# Machine-learning estimates for possibly hypothetical materials (not first-principles results)

When Pb4SeBr3Cl3 (P-1) is calculated with an ML model of an optimally tuned hybrid with spin-orbit coupling, the predicted Eg is 3.06 eV.

We ran ML-HSE on Cs2CdZn3F12 (R-3m) and found that its predicted Eg is 0.00 eV.

We ran ML-HSE on Ni1 O6 Pd1 Y2 (#14) and found that its predicted Eg is 2.91 eV.

We ran ML-HSE on K1 La3 O6 Rh1 (#167) and found that its predicted Eg is 1.87 eV.

When K2Ca2AsI3 (P-4m2) is calculated with ML-HSE, the predicted Eg is 2.67 eV.

We ran ML-HSE on Au2 Mg1 Pb1 S3 Te1 (#8) and found that its predicted Eg is 0.34 eV.

When Bi6 Eu1 Mg6 Mn3 O12 Tb2 (#15) is calculated with ML-HSE (remark: 4f levels left out), the predicted Eg is 0.00 eV.

We ran ML-HSE on B1 K1 S3 (#14) and found that its predicted Eg is 3.44 eV.

When SnAgBr6 (P-1) is calculated with ML-HSE, the predicted Eg is 1.22 eV.

When C14H18BrNO3 (#65) is calculated with ML-HSE, the predicted Eg is 4.16 eV.

We ran ML-HSE on BaCu4PbGe2S8 (C2) and found that its predicted Eg is 2.04 eV.

When Br3 C4 F10 O5 P1 (#2) is calculated with ML-HSE, the predicted Eg is 4.52 eV.

When Ca5 K4 Mg1 S6 Te2 (#4) is calculated with ML-GW (G₀W₀@r2SCAN), the predicted Eg is 4.09 eV.

When Pd13 Pt2 (#2) is calculated with ML-HSE, the predicted Eg is 0.00 eV.

When Au4 F19 Tm3 (#62) is calculated with ML-DD-r2SCANH with spin-orbit coupling (remark: 4f levels left out), the predicted Eg is 4.95 eV.

We ran ML-HSE on Ni4 Sb2 Y1 (#136) and found that its predicted Eg is 0.00 eV.